Estimates for ideal, clean interfaces

Fm-3m Co2MnSi(110) on top of I4/mmm NbGa3(001); ML-estimated r2SCAN+rVV10; work of separation (WoS) 3.6 J/m2
P6/mmm SrPd5(0001) on Pm-3m ScPd3(111); ML-estimated r2SCAN+rVV10; work of separation (WoS) 3.5 J/m2